# Predictions of a model fitted to DFT for materials that may not exist

## (201̄)-oriented As₄Ru₂O₁₁ surface in P1̄, no. 2, from the bulk band edges
ML-r²SCAN results
ionization potential: 5.43 eV